Machine-learning estimates, not calculations

ML-estimated HSE06 run on wurtzite gallium nitride (P6₃mc), Fe(Ga)-Hf(Ga) pair finished: binding energy of the complex for neutral pair from neutral constituents (> 0 is attractive) = 1.14 eV